| Formula | Space group | Case | Functional | Formation energy of a pair of neighbouring anti-site defects [eV] |
|---|---|---|---|---|
| Sc2Ni12Ge7 | P-6 | paired Sc-on-Ni and Ni-on-Sc antisites, charge: 0 | ML-r2SCAN | 1.6 |
| Ca2Pt | R-3m | paired Ca-on-Pt and Pt-on-Ca antisites, charge: 0 | ML-r2SCAN+rVV10 | 4.3 |
| Sr16PdSn7O32 | P-1 | paired Sr-on-Pd and Pd-on-Sr antisites, charge: 0 | ML-r2SCAN | 3.4 |
| RhBi2 | I4/mmm | Bi and Rh on each other's sites, charge: 0 | ML-r2SCAN | 2.9 |
| CrPSeS3 | C2/m | paired Se-on-S and S-on-Se antisites, charge: 0 | ML-r2SCAN+rVV10 | 0.3 |
| CrCoCu6 | P4/mmm | Co and Cr on each other's sites, charge: 0 | ML-r2SCAN | -0.2 |
| CaZnC2 | I4/mmm | paired C-on-Zn and Zn-on-C antisites, charge: 0 | ML-r2SCAN+rVV10 | 3.1 |
| YPd2Si | Pnma | paired Pd-on-Y and Y-on-Pd antisites, charge: 0 | ML-r2SCAN | 2.8 |
| In4Sn3O12 | P1 | paired In-on-Sn and Sn-on-In antisites, charge: 0 | ML-r2SCAN | 0.0 |
| CaB2TeO6 | P1 | paired Ca-on-B and B-on-Ca antisites, charge: 0 | ML-r2SCAN | 3.0 |
| YSc3O6 | Ia-3 | paired Sc-on-Y and Y-on-Sc antisites, charge: 0 | ML-r2SCAN | -0.2 |
| Sb4SiSe3 | I4/mmm | paired Si-on-Sb and Sb-on-Si antisites, charge: 0 | ML-r2SCAN | 0.3 |
| Remeika phase La3Rh4Sn13 | - | paired Sn-on-La and La-on-Sn antisites, charge: 0 | ML-r2SCAN | 1.6 |
| GaAlTe2 | Cm | paired Ga-on-Te and Te-on-Ga antisites, charge: 0 | ML-r2SCAN | 2.7 |
| Mg2Pt5Zn | Pbam | paired Zn-on-Mg and Mg-on-Zn antisites, charge: 0 | ML-r2SCAN | 0.3 |
| MnNi3 | Pmmn | paired Mn-on-Ni and Ni-on-Mn antisites, charge: 0 | ML-r2SCAN | 0.5 |
| CdNb2O6 | Pbcn | Nb and Cd on each other's sites, charge: 0 | ML-r2SCAN+U | 1.9 |
| GeWTeO6 | P21212 | paired Ge-on-Te and Te-on-Ge antisites, charge: 0 | ML-r2SCAN+U+rVV10 | 2.1 |
| Tl2MoO2F4 | Ama2 | paired F-on-Mo and Mo-on-F antisites, charge: 0 | ML-r2SCAN | 6.1 |
| ZrRu2B | P21/c | B and Ru on each other's sites, charge: 0 | ML-r2SCAN | 3.8 |
| Ca2NF | R-3m | F and N on each other's sites, charge: 0 | ML-r2SCAN | 1.3 |
| Os2H5KN3O4PS | P-1 | N and O on each other's sites, charge: 0 | ML-r2SCAN+rVV10 | 0.9 |
| MgMoO4 | P2/c | paired Mg-on-Mo and Mo-on-Mg antisites, charge: 0 | ML-r2SCAN | 4.2 |
| LaTaO4 | C2/c | paired La-on-Ta and Ta-on-La antisites, charge: 0 | ML-r2SCAN | 3.5 |
| LuMg6Zn16Fe4Ag10 | Cm | paired Ag-on-Fe and Fe-on-Ag antisites, charge: 0 | ML-r2SCAN | -0.2 |
| S4GeP8 | I41/a | paired S-on-Ge and Ge-on-S antisites, charge: 0 | ML-r2SCAN | 2.4 |
| Rb2ZnO2 | P1 | Rb and Zn on each other's sites, charge: 0 | ML-r2SCAN | 2.1 |
| BiCu3Se4 | Pmn21 | paired Cu-on-Bi and Bi-on-Cu antisites, charge: 0 | ML-r2SCAN | 0.7 |
| RbLuP2S6 | P-1 | S and Lu on each other's sites, charge: 0 | ML-r2SCAN+rVV10 | 4.2 |
| Pt3CTe | Pm | paired Pt-on-C and C-on-Pt antisites, charge: 0 | ML-r2SCAN | 2.4 |
| Fe6AlGe | R-3m | paired Fe-on-Al and Al-on-Fe antisites, charge: 0 | ML-r2SCAN | 0.1 |
| YTe4Mn2 | Pnnm | paired Te-on-Mn and Mn-on-Te antisites, charge: 0 | ML-r2SCAN | 2.7 |